Estimates, from a fitted model

For each compound: ML-estimated c lattice parameter [Å]; ML-estimated atomic volume [Å³ per atom]
Cl₆LiV [R-3, No. 148] is 16.5 22.3
BGaGeO₅ [P3₁, No. 144] is 7.7 11.08
AuHoSi [P6₃mc, No. 186] is 7.3 19.57
Na₃O₇Si₂Tm [P6₃/mcm, No. 193] is 11.7 13.23
Ga₃Li [I-4m2, No. 119] is 8.9 17.27
Au₂Ru [I4/mcm, No. 140] is 6.1 15.76
B₆Ba₆O₁₈ScTb [R-3, No. 148] is 12.6 13.82
ErGe3.26Pd0.74 [I4/mmm] is 9.9 19.05
Al₂HoNi₂ [I4/mmm, No. 139] is 9.6 16.25
EuIn₂N₂ [P6₃/mmc, No. 194] is 12.7 17.26
AlNbPb [P-62c, No. 190] is 6.2 19.74
Fe₂O₉S₃ [P6₃/m, No. 176] is 8.5 13.06
P₂Pt₂Tm [I4/mmm, No. 139] is 9.2 16.10
FeGa₂.₈Al₀.₂ [P4₂/mnm, No. 136] is 6.4 15.93
MgTmZn [P-62m, No. 189] is 5.00 22.2
Al₂NiSe₄ [P4₂/ncm, No. 138] is 14.7 22.0